Machine-learning estimates, not calculations

Formula; Symmetry; Case; Theory; Result
cubic BAs; F-43m; single B vacancy in the first coordination shell of the Cu_i defect; ML-estimated HSE06; binding energy with pair and constituents neutral 2.92 eV
α-quartz SiO2; -; nearest-neighbor pair of a sodium atom at an interstitial site and a niobium atom occupying a silicon site; surrogate HSE06; defect-pair binding energy for Nb_Si(0) + Na_i(+1) → Nb_Si–Na_i(+1) 0.29 eV
molybdenite (MoS2); P63/mmc; first-neighbour pair formed by a single Be atom replacing Mo and the W_Mo substitutional defect; ML-HSE06; binding energy (positive if they attract) (Fermi level at mid-gap) -0.1 eV
m-HfO2; -; vacancy left by a missing O atom directly beside the N interstitial; ML-HSE06; binding energy (positive if they attract) (v_O(+2) + N_i(-3) → v_O–N_i(-1)) 3.81 eV